Estimated by a model fitted to DFT

Compound & Space group & System & Functional & Remark & Result \\
\hline
w-AlN & - & complex of one Sn atom in place of a host Al atom and substitutional Se on the N site at nearest-neighbour separation & ML-HSE06 & shallow levels aren't counted & E(+2/0) − E_VBM 3.58 eV \\
cubic Y2O3 & Ia-3 & Na substituting for Y in the first coordination shell of H at an interstitial site & ML-HSE06 & shallow levels aren't counted & ε(0/-1) above the valence band maximum 0.78 eV \\
rhombohedral LaAlO3 & - & Lu on the La sublattice directly beside O on the Al sublattice & ML-HSE06 & shallow levels aren't counted & +1/0 thermodynamic level (from VBM) 2.83 eV \\
HfZrO4 & Pc & complex of one Mg atom in place of a host Hf atom and an extra O atom between lattice sites at nearest-neighbour separation, an ordered alloy & ML-predicted HSE06 & shallow levels aren't counted & thermodynamic charge transition level (-2/-4) from the valence band 2.63 eV \\
zinc-blende InP & F-43m & B_In-Mn_i pair & ML-predicted HSE06 & shallow levels aren't counted & ε(+2/+1) − E_V 0.48 eV \\
β-SiC & - & B-on-C substitution with Pt at a site normally held by C as its nearest neighbour & ML-predicted HSE06 & shallow levels aren't counted & thermodynamic +1/0 level above the valence band 1.15 eV \\
monoclinic HfO2 & P21/c & first-neighbour pair formed by Te at a site normally held by O and Ta substituting for Hf & ML-HSE06 & shallow levels aren't counted & position of the +5/+3 level above the VBM 1.08 eV \\
zinc-blende GaP & F-43m & nearest-neighbor pair of an extra, interstitial Ni atom and Re replacing a Ga atom & ML-predicted HSE06 & shallow levels aren't counted & energy of the +1/0 transition above the valence band top 0.92 eV \\
c-Si & - & Nb on Si's site next to Pd on Si's site & ML-estimated HSE06 & shallow levels aren't counted & 0/-1 thermodynamic level (from VBM) 0.88 eV \\
bromellite (BeO) & - & Ca at a site normally held by Be immediately neighbouring the Be vacancy & ML-HSE06 & shallow levels aren't counted & thermodynamic charge transition level (+2/+1) from the valence band 0.21 eV \\
wurtzite ZnO & - & one Nb atom in place of a host Zn atom adjacent to a single Re atom replacing Zn & ML-HSE06 & shallow levels aren't counted & +4/+3 ionization level above the VBM 1.18 eV \\
β-Si3N4 & - & Hf_Si substitution paired with interstitial K & surrogate HSE06 & shallow levels aren't counted & ε(-1/-2) − E_V 5.67 eV \\